ML-r2SCAN+D4 predicts that a Bi2 O8 Ta1 Y1(010) slab (Cmmm) has a surface energy of 0.54 J/m².
ML-r²SCAN gives the (10-1) surface of K3Bi(PO4)2 (P21/m) a surface energy of 0.36 J/m².
ML-r2SCAN on a learned potential's paths predicts that Sc migration by the vacancy mechanism in Sc2(SN2)3 (R-3c) (charge: 3, path: the easiest) has a migration barrier of 1.83 eV.
ML-r²SCAN predicts that SrGaGeH (P3m1) has a static permittivity of 19.2.
ML-r²SCAN predicts that ordered In0.75Ga0.25Sb (P-43m) has a mean lattice thermal conductivity with one isotope of each element at 300 K by the Boltzmann equation in r2SCAN of 11.9 W/(m K).
ML-HSE predicts that Cu1 Li1 O2 (R-3m) has an electronic permittivity of 6.52.
ML-r²SCAN gives v_Sc^0 in O7 Sc2 Si2 (C2/m) (scandium chemical potential at its upper limit) a defect formation energy of 15.48 eV.
an ML model of the study of adsorption in HSE06 (starting from r2SCAN's structures) gives an Ag3 As1(10-10) slab (P63cm) an adsorption energy of S by HSE06 of -0.13 eV.